This document contains no calculations or measurements, only machine-learned estimates of what each named method would give. Some random noise has been added.

At the estimated HSE06 level, the binding energy (cost of moving the two defects far apart, all species neutral) for Ag substituting for Ge and an interstitial Zr atom in adjacent positions in the SiGe, ordered as zinc blende (the real alloy is random) lattice is 2.3 eV.
Here the pair dissociation energy (energy needed to split the neutral pair into isolated neutral defects) for N occupying one O site and the Nb_Zr substitutional defect in adjacent positions in the ZrSiO4 lattice is given by estimated HSE06 as about 4.5 eV.
For substitutional Al on the Hf site immediately neighbouring Br substituting for O in polar orthorhombic HfO2, the neutral complex binding energy at the estimated HSE06 level of theory is about 6.52 eV.
When Pd(111) deposited over 1/4 ML of O on ζ-Fe2N-type Mo2C(101) (remark: this method has passed no lab check, and failed one on pairs that react) is treated with estimated r2SCAN+rVV10, the work of separation after relaxation is about 2.5 J/m2.
Here the pair binding energy (neutral charge states, negative if unbound) for Se occupying one O site next to the Zr_i defect in CeO2 (Fm-3m) is given by estimated HSE06 as about -0.02 eV.
